Estimated by a model fitted to DFT

cubic Sc2O3 [Ia-3], vacancy of Sc next to interstitial C
functional: ML-predicted HSE06
binding energy of the complex formed via v_Sc(-3) + C_i(+1) → v_Sc–C_i(-2): 2.83 eV